Within ML-r2SCAN, Zn4CdCu2HgS8 in P63mc, No. 186 (remark: without LO-TO splitting) is found to have a highest Γ-point phonon frequency of 347 cm-1.
pseudobrookite CoTi2O5 was studied in ML-r2SCAN (remark: without LO-TO splitting), where its highest Γ-point phonon frequency equals 784 cm-1.
Cu2SO4 in P-1, No. 2 was studied in ML-r2SCAN (remark: without LO-TO splitting), where its highest Γ-point phonon frequency equals 1163 cm-1.
Within ML-r2SCAN+U, Ba3MnHf2O9 in C2/m (remark: without LO-TO splitting) is found to have a highest Γ-point phonon frequency of 784 cm-1.
ZrCo4Ru in F-43m was studied in ML-r2SCAN (remark: without LO-TO splitting), where its highest Γ-point phonon frequency equals 348 cm-1.
Ac2Te2S in P21/m, No. 11 was studied in ML-r2SCAN+rVV10 (remark: without LO-TO splitting), where its highest Γ-point phonon frequency equals 256 cm-1.
Within ML-r2SCAN, K2PbO3 in Cmcm, No. 63 (remark: without LO-TO splitting) is found to have a highest Γ-point phonon frequency of 603 cm-1.
Within ML-r2SCAN, Ra3WO6 in P-1, No. 2 (remark: without LO-TO splitting) is found to have a highest Γ-point phonon frequency of 784 cm-1.
Rb2Ca2Be3F12 in P213, No. 198 was studied in ML-r2SCAN (remark: without LO-TO splitting), where its highest Γ-point phonon frequency equals 894 cm-1.
Within ML-r2SCAN, TiTe2 in Pnma, No. 62 (remark: without LO-TO splitting) is found to have a highest Γ-point phonon frequency of 262 cm-1.
Rb3Na2GaMo4O16 in Cc, No. 9 was studied in ML-r2SCAN (remark: without LO-TO splitting), where its highest Γ-point phonon frequency equals 960 cm-1.
Within ML-r2SCAN+rVV10, Sr2YBiSe5 in Pc (remark: without LO-TO splitting) is found to have a highest Γ-point phonon frequency of 213 cm-1.
Within ML-r2SCAN, Sr15Sc2B4W4N24 in R3, No. 146 (remark: without LO-TO splitting) is found to have a highest Γ-point phonon frequency of 1435 cm-1.
Within ML-r2SCAN, Mg2Fe2Re2O9 in P-3c1, No. 165 (remark: without LO-TO splitting) is found to have a highest Γ-point phonon frequency of 751 cm-1.
MgScInSe3 in Cmcm was studied in ML-r2SCAN+rVV10 (remark: without LO-TO splitting), where its highest Γ-point phonon frequency equals 332 cm-1.
Ti2CSb in P63/mmc, No. 194 was studied in ML-r2SCAN (remark: without LO-TO splitting), where its highest Γ-point phonon frequency equals 595 cm-1.